Machine-learning estimates for real and hypothetical materials

We ran ML-DFT-r2SCAN on La$_{4}$N$_{2}$O$_{3}$ (No. 12) and found that its phonon free energy F$_{ph}$(50 K) is 45 meV/atom.